# Values estimated by a neural network for known or invented materials (not simulated directly)

When CdSbS2Cl (Pnma) is calculated with ML-r²SCAN (remark: without LO-TO splitting), the highest-frequency Γ mode without LO–TO splitting is 336 cm⁻¹.